Estimates, from a fitted model

For each compound: ML-estimated E_g [electron-volts]; ML-estimated bulk modulus [gigapascals]
Ba1.6Sr0.4SiS4 3.86 39
Eu0.9Ba0.1CdGeSe4 2.23 37
Ir2K4OCl10 1.27 17
Mg1.92Cd0.08GeSe4 2.07 46
NaBiTeS 0.48 35
NaYGe3Se8 1.99 30
Cd1.9Co0.1P3I 1.75 49
Sr1.6Ba0.4PbO4 (strontium barium lead oxide) 1.87 100
CsCe2CuS4 (cesium cerium copper sulfide) 1.80 43
As3RhSi3 1.24 110
MgRh2F8 (magnesium rhodium fluoride) 2.94 49
TlBi0.38Sb0.62Te2 0.14 35
Sn0.96Mg0.04SbBTe4 0.63 26
Yb0.4Er1.6Te5O13 3.04 52
Fe3.9Sn0.1Nb2O9 (iron tin niobium oxide) 1.85 150
TmNbWO6 (thulium niobium tungsten oxide) (space group No. 33) 1.32 170
Sn2SbS1.11Se0.89I3 1.56 21
KNdGeS4 3.16 27
Rb2Co1.95Mn0.05O3 (rubidium cobalt manganese oxide) (space group No. 62) 2.03 44
SeF 3.23 11
K2CaBaSe5 (potassium calcium barium selenide) 2.02 25
Bi2Se1.83S1.17 0.40 44
LaCeO3 2.66 120
CuIn0.6Al0.4Se2 (copper indium aluminum selenide) 1.50 62